Compound & Space group & Case & Functional & Remark & Result \\
\hline
film of HfAu on a-Al$_2$O$_3$ & - & - & ML-r2SCAN & a learned potential made the glass; this method failed a lab check & effective work function of the metal on the dielectric 3.88 eV \\
Na2Co2WO6 & Cc & - & ML-r²SCAN+U & - & estimated bandgap energy 2.55 eV \\
Zr$_2$Tl$_2$CuNi$_3$Pd$_{10}$ & Pm & - & ML-r2SCAN & - & enthalpy of formation -0.36 eV/atom \\
S$_8$H$_8$F$_4$I$_2$Zr$_2$ & P2$_1$/c & - & ML-HSE06 & - & estimated bandgap energy 3.02 eV \\
film of Ga$_3$Mg on a-Al$_2$O$_3$, interfacial oxygen 4.5 nm⁻² & - & - & ML-r2SCAN & a learned potential made the glass; this method failed a lab check & effective work function of the metal on the dielectric 4.12 eV \\
Ti$_2$Ir$_9$Ag & P4/mmm & paired Ir-on-Ag and Ag-on-Ir antisites, charge: 0 & ML-r2SCAN & - & antisite pair formation energy (nearby sites) -0.37 eV \\
P6222 NbGe2(10-10) on I-4 ZnGa2Te4(100) & - & - & ML-r²SCAN+rVV10 with HSE06 band edges & this method failed a lab check & n-type barrier height 1.02 eV \\
Mn$_5$CoGe$_2$ & Amm2 & - & ML-PBEsol & - & enthalpy of formation -0.02 eV/atom \\
C$_{29}$H$_{33}$BNO$_2$P & P1 & - & ML-r2SCAN & - & high-frequency dielectric constant ε$_∞$ (r2SCAN) 2.68 \\
amorphous Fe65Si29N6 & - & - & ML-r2SCAN & a learned potential made the glass & mass density (ρ) 6.53 g/cm^3 \\
Ba3Si2Nd6O16 & P-1 & neutral Nd vacancy, Nd-rich & ML-r2SCAN & - & formation enthalpy 12.04 eV \\
RbY4Ge5 & Cm & - & ML-r2SCAN & - & enthalpy of formation -0.75 eV/atom \\
crystalline PtMg on amorphous HfO2 with 7 O/nm² between them & - & - & ML-r2SCAN & a learned potential made the glass & unrelaxed interfacial separation energy per unit area 3.97 J/m^2 \\
amorphous Hf38Se23Te39 & - & - & ML-r²SCAN+rVV10 & a learned potential made the glass & mass density (ρ) 8.36 g/cm^3 \\
PoO$_2$ & Pnnm & for T = 300 K & ML-r2SCAN & - & isotope-pure lattice thermal conductivity (LTC) 3.6 W/m·K \\
MgMoO4 & Cmcm & (110) surface, from the bulk band edges & ML-HSE06 & - & ionization potential 10.48 eV \\
K$_3$BiPu$_2$S$_6$ & C2/m & - & ML-r²SCAN+rVV10 & - & elastic shear modulus 25.5 GPa \\
a-Ta$_{0.6}$Dy$_{0.4}$O$_{2.1}$ deposited on 4H-SiC & - & - & ML-r²SCAN with hybrid band edges & a learned potential made the glass; this method failed a lab check; 4f levels left out & conduction band offset (insulator minus the semiconductor) 0.31 eV \\
Sc$_2$Zr & I4/mcm & - & ML-r²SCAN+rVV10, from the Fermi surface & - & mean plasma energy ħω_p 2.75 eV \\
Be$_5$Pt$_5$Se$_9$O$_6$ & Pc & - & ML-HSE06 & - & estimated bandgap energy 0.92 eV \\
CaMgRhIn$_3$ & Pmma & - & ML-r²SCAN, quasi-harmonic to first order & - & r2SCAN-calculated average linear thermal expansivity at T = 300 K 16.0 ×10⁻⁶ K⁻¹ \\
Mg$_4$SnN$_4$ClF$_3$ & I$\bar{4}$2m & - & ML-r²SCAN+rVV10 & - & elastic shear modulus 34.8 GPa \\
Mn & I$\bar{4}$3m & Cr at infinite dilution & ML-r2SCAN & - & impurity solution energy relative to its pure element -0.16 eV \\
amorphous Si55Ba45 oxide & - & - & ML-r²SCAN+rVV10 & a learned potential made the glass & Young's modulus 52.8 GPa \\